Task: estimate the ML-DFT-r2SCAN result for Fe3Y2Ge in C2.
Answer: modulus of hydrostatic compression 91 GPa

Q: What does ML-r2SCAN+U give for FeNaKGe4O10 in P-1?
A: The modulus of hydrostatic compression is 56 GPa.

Q: What does ML-DFT-r2SCAN give for Sc5Zr12Mg2As12N8 in P21/m?
A: The modulus of hydrostatic compression is 117 GPa.

Task: estimate the ML-DFT-r2SCAN result for Ru2MgCa2 in Immm.
Answer: modulus of hydrostatic compression 64 GPa

Q: What does ML-DFT-r2SCAN give for Rh3BaY4O12 in P-1?
A: The modulus of hydrostatic compression is 171 GPa.

Q: What does ML-DFT-r2SCAN give for Rh6Pt12In3La4Ca2 in C2/m?
A: The modulus of hydrostatic compression is 148 GPa.

Q: What does ML-DFT-r2SCAN give for Al4Ca5 in C2/m?
A: The modulus of hydrostatic compression is 33 GPa.

Task: estimate the ML-DFT-r2SCAN result for C9H9N3O5 in P21.
Answer: modulus of hydrostatic compression 13 GPa

Task: estimate the ML-DFT-r2SCAN result for Rh10Pd3Ag15La15O2 in I4/mmm.
Answer: modulus of hydrostatic compression 84 GPa

Q: What does ML-DFT-r2SCAN give for ZrFe3Ta2 in P63/mmc?
A: The modulus of hydrostatic compression is 175 GPa.

Task: estimate the ML-r2SCAN+U result for U4MgCa6O18 in P1.
Answer: modulus of hydrostatic compression 119 GPa

Q: What does ML-DFT-r2SCAN give for Au2Nb2GeSi in P4mm?
A: The modulus of hydrostatic compression is 169 GPa.